Machine-learning estimates, not calculations

crystal & theory & remark & work of separation [J/m²] \\
\hline
Ru(10$\bar{1}$1) [P6$_3$/mmc]/CaWO$_4$(001) [I4$_1$/a] & ML-predicted r2SCAN+rVV10 & this method failed a lab check: work of separation & 1.37 \\
Fm-3m Cs2SnCl6(110) on F-43m GaSb(110) & ML-predicted r2SCAN+rVV10 & - & 0.22 \\
LaPt$_2$(111) [Fd$\bar{3}$m]/Ti$_3$Al(10$\bar{1}$0) [P6$_3$/mmc] & ML-predicted r2SCAN+rVV10 & - & 3.37 \\
Rh(001) on an YTaO$_4$(010) substrate & ML-predicted r2SCAN+rVV10 & this method failed a lab check: a work of adhesion's change between two substrates & 1.15 \\
YRh$_2$(111) [Fd$\bar{3}$m]/Ge$_4$As$_2$Te$_7$(0001) [R$\bar{3}$m] & ML-predicted r2SCAN+rVV10 & this method failed a lab check: work of separation & 2.06 \\
Ca(001) on an Al-terminated Nb$_2$AlC(0001) substrate & ML-predicted r2SCAN+rVV10 & this method has passed no lab check, and failed one on pairs that react & 1.77 \\
YMg(100) [Pm$\bar{3}$m]/Hf$_2$Si(101) [I4/mcm] & ML-predicted r2SCAN+rVV10 & - & 2.47 \\
Rh$_2$P(100) [Fm$\bar{3}$m]/Na(100) [Im$\bar{3}$m] & ML-predicted r2SCAN+rVV10 & - & 1.79 \\
Ta$_5$N$_6$(10$\bar{1}$0) [P6$_3$/mcm]/Nb$_2$Se$_3$(10$\bar{1}$) [P2$_1$/m] & ML-predicted r2SCAN+rVV10 & - & 1.79 \\
Zn(0001) [P6$_3$/mmc]/ZnGeAs$_2$(110) [I$\bar{4}$2d] & ML-predicted r2SCAN+rVV10 & this method failed a lab check: work of separation & 0.88 \\
Co(111) [Fm$\bar{3}$m]/LaRh$_2$(111) [Fd$\bar{3}$m] & ML-predicted r2SCAN+rVV10 & - & 2.83 \\
Fd-3m Si(100) on I4/mmm K2MgH4(001) & ML-predicted r2SCAN+rVV10 & - & 1.18 \\
LaZn$_5$(11$\bar{2}$1) [P6/mmm]/ThIr$_5$(11$\bar{2}$1) [P6/mmm] & ML-predicted r2SCAN+rVV10 & - & 4.25 \\
I-42d AgAlS2(110) on P63/mmc BN(0001) & ML-predicted r2SCAN+rVV10 & - & 0.26 \\
SrPd$_2$(111) [Fd$\bar{3}$m]/Li$_3$Sb(111) [Fm$\bar{3}$m] & ML-predicted r2SCAN+rVV10 & this method failed a lab check: work of separation & 1.36 \\
Bi$_2$TeO$_5$(100) [Aem2]/BaMoO$_4$(001) [I4$_1$/a] & ML-predicted r2SCAN+rVV10 & - & 0.53 \\